Output of a DFT surrogate for possibly hypothetical materials (not calculations).

[ML-DFT-r2SCAN] TiInSr₂O₆ in P2₁/c: intraband plasma frequency = 1.31 eV
[ML-r²SCAN+rVV10] a-HfLuTiOx (Hf:Lu:Ti = 54:40:6) (remark: a learned potential made the glass): volumetric mass density = 9.12 g/cm3